# Output of a DFT surrogate for real and hypothetical materials

## La$_{18}$Si$_{16.2}$Y$_{2.6}$O$_{63.2}$ glass
ML-r2SCAN meta-GGA results
remark: a learned potential made the glass
energy of formation: -3.43 eV per atom

## gallium-antimony-tellurium glass (17 at.% Ga, 6 at.% Sb and 77 at.% Te)
ML-r2SCAN+D3 results
remark: a learned potential made the glass
energy of formation: -0.07 eV per atom

## amorphous As23Ge28Si13Te29Se7
ML-r2SCAN+D3 results
remark: a learned potential made the glass
energy of formation: 0.04 eV per atom

## arsenic-antimony-selenium-sulfur glass (27 at.% As, 4 at.% Sb, 18 at.% Se and 51 at.% S)
ML-r2SCAN+D3 results
remark: a learned potential made the glass
energy of formation: -0.02 eV per atom

## amorphous Te28Ir6S60Se6
ML-r2SCAN+D3 results
remark: a learned potential made the glass
energy of formation: 0.00 eV per atom

## Si$_{15.6}$Ta$_{12.3}$Sr$_{8.3}$O$_{51.1}$N$_{12.8}$ glass
ML-r2SCAN meta-GGA results
remark: a learned potential made the glass
energy of formation: -2.63 eV per atom

## germanium-arsenic-antimony-tellurium-sulfur glass (9 at.% Ge, 6 at.% As, 28 at.% Sb, 23 at.% Te and 34 at.% S)
ML-r2SCAN+D3 results
remark: a learned potential made the glass
energy of formation: -0.11 eV per atom

## germanium-silicon-arsenic glass (18 at.% Ge, 70 at.% Si and 12 at.% As)
ML-r2SCAN+D3 results
remark: a learned potential made the glass
energy of formation: -0.39 eV per atom